Estimates, from a fitted model

For each compound: ML-estimated energy of formation [eV/atom]; ML-estimated incompressibility [GPa]
NbNaSe3: -0.96 36
FeCsO2: -1.79 59
ReKS4: -0.67 16
Cr3Ag5F14: -2.16 51
CaSe2Cl2O6: -1.32 25
TeBr2: -0.32 13
CoB3: -0.19 250
Lu2Al: -0.38 66
Zn3NbLiO6: -2.22 120
Hf4BaAs6O24 (R-3): -2.46 59
Fe17Si2: -0.11 150
RbSrO2: -2.12 55
Ca0.02Ti0.98H1.5: -0.46 130
ErCr5: 0.05 110
InF2: -2.43 38
Ti4Sn: -0.30 110
Sr2B6O11: -2.93 72
RhCo2: -0.01 210
Ga2ScF9: -3.41 30
RbPrF4: -3.96 55
GaH4Li: -0.14 10
K3BF6 (C2/c): -3.16 30
ErNbO4: -3.46 180
Cs3AlCo2Cl10: -1.82 16
Ba4Sb3 (I-43d): -1.19 32
Mo7Cu3MgSr3O28: -2.15 65
Na0.8Rb1.2Se: -1.28 20
Gd2Si3O9: -3.46 100
RbSrN: -0.33 34
SnAlDy3S7: -1.78 65
Cu3Nb: 0.00 160
Mo6Dy6Tb2SO23: -3.00 150